These calculated values have been blurred a little, so none is exact.

The approximate DFT-HSE06 data give the 3D migration energy barrier E_m for diffusion of the S_{Si}-V_{Si} complex in SiC (F-43m, #216, 3C, net charge 0, unpaired electrons: 2) as about 4.9 eV.
What does approximate DFT-r2SCAN give for the free energy change per solute atom on segregation from the bulk to grain boundaries of a solid solution of titanium in silver at a temperature of 450 K? 0.17 eV.
Evaluating the E_c(second layer) - E_c(first layer) for the In0.1875Al0.8125As0.5P0.5/AlAs1−xPx (x = 0.5625) heterojunction, (001) orientation, at the in-plane lattice constant of AlAs0.5625P0.4375 with approximate HSE06+SOC gives -0.36 eV.
The approximate DFT-HSE06 functional places the metastable charge-state transition level (0/-) referenced to the VBM for a V_{O}-H_{i} pair in Si2N2O (Cmc21, #36) (remark: the atom fills the vacancy) at about 3.65 eV.
In approximate r2SCAN with HSE06 band edges, the Φ_Bn associated with the Nb3Sn–AlGaN2 (10-10) interface (remark: this method failed its lab check) is about 1.8 eV.
At the approximate DFT-r2SCAN level, the upper bound to the energy barrier for migration in three dimensions for interstitial hydrogen (H_{i}) diffusion in HfZrO4 (Pc, #7, ordered ferroelectric, singly positive) is 1.44 eV.
With the approximate HSE06+SOC functional, the E_v(first layer) - E_v(second layer) for Al0.0625Ga0.9375P/AlAs0.0625P0.9375 on Al0.625Ga0.375P(001) works out to about 0.39 eV.
Property: solute–vacancy binding energy E_b (E_b > 0 for attraction); system: Pt migration by the vacancy mechanism in Ru (P63/mmc, hcp, on Ru's site, paired with a vacancy of Ru); approximate DFT-r2SCAN value: 0.3 eV.
The approximate DFT-HSE06 functional places the E_bind (> 0 is attractive) for neutral pair from neutral constituents for a C_{Ga}-S_{N} pair in wurtzite GaN (P63mc, #186) (remark: the host may rearrange around C_Ga–S_N(0)) at about 1.14 eV.
According to approximate PBE0, the E_bind (> 0 is attractive) for Ge_{La} (q = +1) + N_{O} (q = +7) -> (Ge_{La}-N_{O}) (q = +8) for Ge on La's site next to N on O's site in hexagonal La2O3 (P-3m1) (remark: Ge_La–N_O(+8) may not be converged; the host may rearrange around N_O(+7); N_O(+7) may not be converged) equals about 0.2 eV.
The entry for F on O's site next to La on Zr's site in monoclinic ZrO2 (P21/c) (remark: the host may rearrange around F_O–La_Zr(+2)) records the approximate PBE0 charge-state transition level (2+/+) referenced to the VBM as 0.51 eV.
For interstitial argon (Ar_{i}) diffusion in SrTiO3 (I4/mcm, #140, tetragonal, net charge 0), the approximate DFT-HSE06 energy barrier for migration within the (1 -1 0) plane is about 0.79 eV.
Based on approximate DFT-HSE06, the E_bind (> 0 is attractive) for Fermi level in the middle of the gap for a B_{Al}-O_{N} pair in 2H-AlN is estimated at 0.3 eV.
Within approximate DFT-r2SCAN, the E_bind (> 0 is attractive) for C_{O} (q = +1) + In_{Hf} (q = -1) -> (C_{O}-In_{Hf}) (q = 0) for a C_{O}-In_{Hf} pair in m-HfO2 comes to about 0.54 eV.
In this work, the metastable charge-state transition level (0/-) under the CBM for Hf on Y's site next to interstitial O in cubic Y2O3 (Ia-3) at the approximate DFT-HSE06 level is 4.3 eV.
Approximate r2SCAN+rVV10 with HSE06 band edges puts the E_v(film) - E_v(substrate) for Pnma SrGd2O4 (001) covered by P-4m2 AlInAs2 (100) [zincblende (110)] (remark: 4f levels left out) at about 2.45 eV.
Turning to Ru migration by the vacancy mechanism in Ag (Fm-3m, fcc, on Ag's site, paired with a vacancy of Ag), the approximate DFT-r2SCAN solute–vacancy binding energy E_b (E_b > 0 for attraction) amounts to 0.05 eV.
